Estimated by a model fitted to DFT

ML-HSE06 hybrid DFT gives the Fe<sub>Hf</sub>–S<sub>O</sub> complex in monoclinic hafnium oxide (P2<sub>1</sub>/c) a binding energy for (Fe<sub>Hf</sub>-S<sub>O</sub>)[+1] from Fe<sub>Hf</sub>[-1] + S<sub>O</sub>[+2] (positive if bound) of 1.58 eV.

ML-estimated HSE06 hybrid DFT predicts that the Si<sub>C</sub>–Te<sub>Si</sub> complex in 4H-silicon carbide (P6<sub>3</sub>mc) has a binding energy for Fermi energy at the conduction band edge (positive if bound) of 0.72 eV.

surrogate HSE06 hybrid DFT predicts that the S<sub>Si</sub>–Ni<sub>i</sub> complex in diamond cubic silicon has a binding energy for (S<sub>Si</sub>-Ni<sub>i</sub>)[+2] from S<sub>Si</sub>[+2] + Ni<sub>i</sub>[0] (positive if bound) of 0.05 eV.

surrogate HSE06 hybrid DFT gives the Sn<sub>Al</sub>–Co<sub>i</sub> complex in θ-alumina (C2/m) a binding energy for (Sn<sub>Al</sub>-Co<sub>i</sub>)[+2] from Sn<sub>Al</sub>[+1] + Co<sub>i</sub>[+1] (positive if bound) of -0.55 eV.